Surrogate-model predictions

ML-predicted r²SCAN+rVV10 predicts that Pm-3m NbIr3(100) on P-42m AgIn5Se8(001) (remark: this method failed a lab check: work of separation) has a work of separation of 2.3 J/m².

ML-predicted r²SCAN+rVV10 gives Ni3Si (110) (Pm-3m) on top of ZrC (100) (Fm-3m) a work of separation of 4.2 J/m².

ML-predicted r²SCAN+rVV10 predicts that RuAl (100) (Pm-3m) on top of HfO2 (111) (Fm-3m) (remark: this method failed a lab check: work of separation) has a work of separation of 2 J/m².

ML-predicted r²SCAN+rVV10 gives Pnma CaTiO3(010) on Fm-3m HoN(100) a work of separation of 1.7 J/m².

ML-predicted r²SCAN+rVV10 predicts that NiSb (10-10) (P6_3/mmc) on top of BaMoO3 (100) (Pm-3m) has a work of separation of 1 J/m².

ML-predicted r²SCAN+rVV10 gives Ccce AuSn4(010) on R-3m AgInO2(01-12) (remark: this method failed a lab check: work of separation) a work of separation of 0.9 J/m².

ML-predicted r²SCAN+rVV10 gives Ir(111) on Si-ended Mo5Si3(110) (W5Si3 structure) (remark: this method has passed no lab check, and failed one on pairs that react) a work of separation of 4.3 J/m².

ML-predicted r²SCAN+rVV10 predicts that I4/mmm TiH2(112) on P63/mmc Ti3SiC2(10-12) has a work of separation of 3.2 J/m².